Machine-learning estimates, not calculations

[ML-estimated r2SCAN+rVV10] P6222 TaGe2(10-10) on C2/m TaSb2(10-1): work of separation = 1.6 J m-2
[ML-estimated r2SCAN+rVV10] marcasite-type CuSe2(001) grown on body-centered tetragonal In(101): work of separation = 1 J m-2
[ML-estimated r2SCAN+rVV10] hexagonal WN(0001) grown on tetragonal ZrS(001): work of separation = 3.2 J m-2
[ML-estimated r2SCAN+rVV10] Fd-3m Si(111) on R-3m AgScO2(0001): work of separation = 1.9 J m-2